Output of a DFT surrogate for known or invented materials (not first-principles results):

* BiO₆SrTa (P-31c, trigonal): ML-DFT (r2SCAN) estimated least direct gap 2.31 eV